{"formula": "H21W7C7NO3", "sg": "I-4", "xc": "ML-r2SCAN+rVV10", "hole effective mass along c [m_0]": 4}
{"formula": "C4H14N2O6P2Co2", "sg": "P21/c, No. 14", "xc": "ML-r2SCAN+rVV10", "hole effective mass along c [m_0]": 7}
{"formula": "HgFe2O4", "sg": "Pmmn, No. 59", "xc": "ML-r2SCAN+U", "hole effective mass along c [m_0]": 4}
{"formula": "RbCuMnCl5", "sg": "C2/c, No. 15", "xc": "ML-r2SCAN+U+rVV10", "hole effective mass along c [m_0]": 1.7}
{"formula": "MgMn2ZnMo2O8", "sg": "P21", "xc": "ML-r2SCAN+U", "hole effective mass along c [m_0]": 8}
{"formula": "CsLi2Br2Cl", "sg": "Cmcm, No. 63", "xc": "ML-r2SCAN+rVV10", "hole effective mass along c [m_0]": 3}
{"formula": "Mn7FePb4O16", "sg": "P21, No. 4", "xc": "ML-DFT-r2SCAN", "hole effective mass along c [m_0]": 5}
{"formula": "SrSnAs2", "sg": "C2/c, No. 15", "xc": "ML-r2SCAN+rVV10", "hole effective mass along c [m_0]": 0.5}